Machine-learning estimates, not calculations

* I-4 Ti3Ge(110)/Pm-3m PdCu3(100) stack: ML-predicted r²SCAN+rVV10 interfacial work of separation 3.34 J m-2